Estimates only: a machine-learned model predicted what each named method would give, and no value below is a calculation or measurement. Some random noise has been added.

If surrogate DFT-HSE06 is used for a Sc–Na defect pair (Sc_Si–Na_i) in zinc-blende Si0.5Ge0.5 (ordered alloy structure), the resulting Eb (> 0 is attractive) for neutral defects is about 1.56 eV.
In the surrogate DFT-HSE06 description of H on N's site next to interstitial Sc in wurtzite GaN (P63mc), the binding energy of the complex for neutral pair from neutral constituents (energy cost of separating the pair) is 1.9 eV.
Note on a pair made of the Sc interstitial and a Bi-for-O substitution (Scᵢ–Bi_O) in θ-Al₂O₃: binding energy (positive if they attract) (between neutral defects) with surrogate DFT-HSE06 is 3.5 eV.
Property: pair binding energy (neutral defects, positive = bound); system: the Ag-Re pair (AgGa–ReGa) in gallium phosphide (GaP); surrogate DFT-HSE06 value: 0.4 eV.
Estimated pairing energy for neutral defects (positive if bound) for a vacancy of Si next to interstitial Zn in beta-Si3N4 (P63/m) (surrogate DFT-HSE06): 8.7 eV.
[surrogate DFT-HSE06] The binding energy (neutral defects, > 0 is attractive) for In at a substitutional site next to interstitial Ni in diamond cubic Si (#227) is 1.58 eV.
Modelling the V (110)/Y2O3 (110) junction incorporating N at 0.83 monolayer coverage (remark: this method failed a lab check: a work of adhesion's change between two substrates) with surrogate r2SCAN+rVV10, one finds that the relaxed film-substrate work of separation is 1.5 J m-2.
Density functional theory with surrogate DFT-r2SCAN puts the interfacial segregation energy (energy at the preferred interface site, taking the semiconductor interior as zero) for the P-on-Si substitution where RuO2 meets SiGe (110) (remark: an idealized interface) at -1.0 eV.
